Values estimated by a neural network for possibly hypothetical materials (not calculations):

InMnAgSe3 [Cc, monoclinic] (carriers: holes) was studied in ML-HSE06 with spin-orbit coupling where it matters, averaged at 300 K, over all directions, where its direction-averaged hole mass from HSE06 equals 1.1 m₀.

TaZrSc2N5 [P1, triclinic] was studied in ML-r²SCAN, where its hole effective mass equals 0.8 m₀.

C7H7ClN2 [P-1, triclinic] was studied in ML-r2SCAN+rVV10, where its hole effective mass equals 7 m₀.

C11H7Mn3N2O [P-1, triclinic] was studied in ML-r2SCAN+rVV10, where its hole effective mass equals 14 m₀.

KNaUF6 [P-3] was studied in ML-r2SCAN+U, where its hole effective mass equals 47 m₀.

C6H4Cu2N2O2 [Ama2] was studied in ML-r2SCAN+rVV10, where its hole effective mass equals 2.1 m₀.

In2Te5O13 [P-1, triclinic] was studied in ML-r2SCAN+rVV10, where its hole effective mass equals 3.0 m₀.

Within ML-r²SCAN, LiRbCsFrF4 [P-1, triclinic] is found to have a hole effective mass of 6 m₀.

Within ML-r²SCAN, CaRbPO4 [Pnma, orthorhombic] is found to have a hole effective mass of 5 m₀.

Within ML-r²SCAN, CsTa2O5F [I-4m2] is found to have a hole effective mass of 3.1 m₀.

rubidium indium molybdate [P-3m1, trigonal] was studied in ML-r²SCAN, where its hole effective mass equals 4 m₀.

V2La2NaKO8 [P4mm, tetragonal] was studied in ML-r²SCAN, where its hole effective mass equals 7 m₀.